Predictions of a model fitted to DFT for possibly hypothetical materials (not first-principles results)

an ML model of a dielectric-dependent hybrid+SOC run on KNbO3/LaAl0.5In0.5O3 on Ba0.5Pb0.5HfO3(001) (remark: this method failed a lab check) finished: hole barrier from the first layer into the second = 0.44 eV